# Properties predicted by machine learning (not simulated directly)

ML-r²SCAN+rVV10 predicts that amorphous germanium aluminum oxide (Al/(Ge+Al) = 0.08) (remark: a learned potential made the glass) has a Young's modulus of 45.5 GPa. ML-r²SCAN+rVV10 predicts that amorphous B0.531C0.125N0.344:H (36 at.% H, ρ = 2.002 g/cm³) (remark: a learned potential made the glass) has a Young's modulus of 159 GPa.